Estimates, from a fitted model

# ML-estimated C33 [GPa]; ML-estimated melting point [K]
CdTiF5.4Cl0.6 is 63, 887
Na2ZnCo2Cl8 is 30.8, 668
Co0.8Ni0.2 is 343, 1698
PrCo2CO2 is 227, 1548
Al$_{0.52}$Sc$_{0.48}$N is 278, 2410
Na$_{2}$Fe$_{3}$Cl$_{8}$ (R$\bar{3}$m, #166) is 35.8, 772
CaZr2Pb6F22 is 82, 981
Co$_{0.99}$Fe$_{0.01}$O$_{2}$H$_{2}$ is 65, 894
Te$_{13}$N$_{2}$ is 58, 573
InTe$_{4}$Sb (I$\bar{4}$, #82) is 41.3, 763
HoPt$_{2}$B$_{2}$C is 394, 2154
HoPS4 is 89, 1292
Hf0.056Mg0.056Al0.888Sb0.6N0.4 (P63mc) is 136, 1359
K$_{3}$Cr$_{2}$AgO$_{8}$ is 57, 927
Ca$_{0.95}$Ba$_{0.05}$H$_{2}$O$_{2}$ is 34.6, 1016
Ho0.06Er0.94VO4 (I41/amd) is 314, 2042
Li3Pr2Nb3O12 is 200, 1644
Te$_{0.75}$Se$_{0.25}$ is 71, 665
Er0.8Y0.2 (P63/mmc) is 80, 1615
Mo$_{5}$PGe$_{2}$ is 378, 2069
InSbS4 is 42.5, 902
CaNi4Ge2 is 224, 1395
Al$_{0.79}$Sc$_{0.21}$N is 284, 2355
ZnSe$_{2}$O$_{6}$F$_{2}$ is 48.7, 548